Estimates for ideal, clean interfaces

P-6m2 MoP(10-11) on P63/mmc Ti2InN(0001)
functional: surrogate r²SCAN+rVV10
interface separation energy: 4.7 J/m^2

tetragonal ZnGeP2(110)/cubic Cs2TeCl6(110) interface
functional: surrogate r²SCAN+rVV10
interface separation energy: 0.3 J/m^2

Na(110)/YTaO4(−111) stack
functional: surrogate r²SCAN+rVV10
remark: this method failed a lab check: a work of adhesion's change between two substrates
work of interfacial separation per unit area: 0.6 J/m^2

hexagonal CoSn(20-21)/cubic PdCu3(110) interface
functional: surrogate r²SCAN+rVV10
interface separation energy: 2.7 J/m^2